Estimated by a model fitted to DFT

Compound; Method; Remark; Work of separation [J/m²]
tetragonal Nb3Si2 (100)/cubic Ge (111); ML-estimated r2SCAN+rVV10; this method failed a lab check: work of separation; 2.8
cubic TaN (100)/orthorhombic CaSc2O4 (100); ML-estimated r2SCAN+rVV10; this method failed a lab check: work of separation; 1.45
cubic Si (100)/orthorhombic FeP2 (101); ML-estimated r2SCAN+rVV10; -; 2.33
B27-TiB (001)/cubic LaMg2 (100); ML-estimated r2SCAN+rVV10; -; 3.08
cubic ScAl3 (110)/pyrite-type PdAs2 (100); ML-estimated r2SCAN+rVV10; -; 2.28
P21/c Co2Al9(001) on I4/mmm Gd2BiO2(001); ML-estimated r2SCAN+rVV10; -; 2.11
P63/mmc AuSn(10-10) on P63/mmc WSe2(0001); ML-estimated r2SCAN+rVV10; this method failed a lab check: work of separation; 0.4
hexagonal ScB2 (11-20)/rhombohedral PdCoO2 (01-15); ML-estimated r2SCAN+rVV10; -; 3.66
CsCl-type PrHg (100)/cubic CaO (100); ML-estimated r2SCAN+rVV10; this method failed a lab check: work of separation; 0.92
cubic LaB6 (111)/fcc Al (110); ML-estimated r2SCAN+rVV10; -; 1.32
hexagonal LaSeF (10-12)/tetragonal LaOF (101); ML-estimated r2SCAN+rVV10; -; 0.95
Fm-3m PtIn2(111) on R-3m GaGeTe(0001); ML-estimated r2SCAN+rVV10; this method failed a lab check: work of separation; 0.39